Surrogate-model predictions

## polar orthorhombic HfO2, In_Hf-Ta_Hf complex
ML-estimated HSE06 results
remark: shallow levels aren't counted
E(-4/-5) − E_VBM: 5.66 eV

## BN (space group F-43m), Be_B-Zn_B complex
estimated HSE06 results
remark: shallow levels aren't counted
transition level above valence band (-1/-2): 2.1 eV

## monoclinic ZrO2, F_O-Fe_Zr pair
ML-predicted HSE06 results
remark: shallow levels aren't counted
ε(+1/0) above the valence band maximum: 0.97 eV

## zinc-blende InP (space group F-43m), Nb substituting for In paired with an O atom at an interstitial site
ML-predicted HSE06 results
remark: shallow levels aren't counted
thermodynamic +1/0 level above the valence band: 0.99 eV